Learned estimates of DFT results (not simulated directly):

Formula  Theory  Remark  Result
a-S<sub>56</sub>P<sub>12</sub>Se<sub>32</sub>  ML-r2SCAN meta-GGA  a learned potential made the glass  static relative permittivity 6.31
hexagonal K<sub>3</sub>P(0001) contacted by trigonal Zr<sub>5</sub>Te<sub>6</sub>(11-20)  ML-r2SCAN+rVV10 with HSE06 band edges  this method failed a lab check  n-SBH 0.05 eV